According to ML-DFT (r2SCAN), MgAl2P3O12 (No. 9) has a predicted band gap of 0.13 eV.
According to ML-DFT (r2SCAN), Zn2GeSiP4 (No. 82) has an electronic permittivity of 10.0.
At the ML-r2SCAN+rVV10 with HSE06 band edges level, a Sn dopant on a Pt site in ZnPtS2 (zinc platinum sulfide) (No. 10) (remark: further charges may be stable) shows a transition level above valence band (0/-1) of 1.41 eV.
At the ML-r2SCAN with HSE06 band edges level, Cd vacancy in CdSnP2 (P-1) (in the growth that favours it most) (remark: further charges may be stable) shows a formation energy with Fermi level in mid gap of 1.94 eV.
At the ML-DFT (r2SCAN) level, AgAlMo2O8 (silver aluminum molybdenum oxide) (No. 15) shows a bulk modulus of 47.8 GPa.
According to ML-DFT (r2SCAN), ZnHg4 (I4/m) has a plasma frequency of 7.40 eV.
According to ML-DFT (r2SCAN), Rb4Nb3Ge4O17 (C2/m) has a formation energy of -2.31 eV per atom.
At the ML-r2SCAN+rVV10 with HSE06 band edges level, fcc Au(111) on tetragonal FeF2(101) (remark: this method failed a lab check) shows an electron barrier of 2.22 eV.
At the ML-DFT (r2SCAN) level, Ni2RuReC (nickel ruthenium rhenium carbide) (No. 123) shows a formation energy of 0.20 eV per atom.
At the ML-r2SCAN+U level, Fr2NpF6 (P-3m1) shows a mean electron effective mass of 40 electron masses.
At the ML-r2SCAN+rVV10 level, a (01-12) slab of ZnCN2 (No. 166) shows an ionization potential of 5.43 eV.
According to ML-r2SCAN+rVV10, Ra3Sb2O (No. 63) has a bulk modulus of 31.9 GPa.
At the ML-SCAN level, Li2Se (lithium selenide) (No. 225) shows a formation energy of -1.43 eV per atom.
At the ML-DFT (r2SCAN) level, CsBeNbSe4 (cesium beryllium niobium selenide) (No. 2) shows a formation energy of -1.08 eV per atom.
At the ML-r2SCAN with HSE06's shift level, amorphous N69Si22Hf9 oxide (remark: a learned potential made the glass; this method failed a lab check) shows a predicted Tauc gap of 4.57 eV.
At the ML-r2SCAN+rVV10 with HSE06 band edges level, cubic TiPtSn(110) grown on orthorhombic Sr2Ta2O7(010) shows a valence offset (film less substrate) of 3.79 eV.